Estimates, from a fitted model

# ML-estimated atomic volume [Å³/atom]; ML-estimated Young modulus [GPa]; ML-estimated bulk modulus [GPa]
SeH10N3C4O2 9.5 22 14.7
CeZn0.8Si1.4Sb0.6 22 110 76
Al4Cu3O12Yb 9.0 310 219
ErPPt 18.2 150 141
CaSbSe3 27 45 36.5
Rb2FeAgC6N6 17.6 39 36.9
AuSCl 24 21 20.1
Cs4KP3Si 35 19 17.2
Mg2HoMoO6 11.4 180 143
BGd3O3Te3 22 61 54
H8CuC3Cl4N6 12.2 21 15.2
Yb9Zn4Bi8.9P0.1 29 58 46.0
Cl9NbSe 28 16 10.1
CaPdSn 22 73 73
CaH8N4Cl2 10.3 35 26.0
K3.2Cu0.8CdAs2 31 29 22.6
NbPRh 14.0 250 224
CEr2N2O2 (P-3m1) 13.7 90 132
BBr2Ca2CsO3 25 34 28.7
O6PTl4Yb 18.5 44 39.2
Ba3B11ClO19 11.9 80 60
MnGa2H16C4N4O4 9.2 33 25.7
Tl2BiSe2S7 (C2/c) 26 28 22.2
NaReO2F4 14.7 26 17.6
CuEr2S12Si4 21 58 45.5
ClCrO2Sr2 17.6 100 69
SnH5C3Cl3N 15.3 13 10.5
Re3Cu2S6 17.7 100 87
Al3H16Li3N2 9.4 39 19.2
O12SW6 11.6 240 223
Cd2H16C3S3N1.9F0.1O14 10.0 28 25.2
Cr5NiPt6 14.0 280 217